Crystal	Space group	Case	Functional	Remark	Result
LiScBeP2	P3m1	Li and Be on each other's sites, charge: 0	ML-r2SCAN	-	swap energy ΔE$_{swap}$ for two nearby atoms 0.39 eV
AgNb3O8	P-3m1	(0001) surface	ML-r²SCAN+rVV10	-	ionization potential 6.71 eV
orthorhombic CsAgCl$_2$	-	-	ML-r²SCAN and r²SCAN+rVV10	-	static k value 7.2
SrClF	No. 129	Sb substituting for Sr	ML-DD-RSH-CAM	further charges may be stable	acceptor level (0/-) above E$_v$ 6.53 eV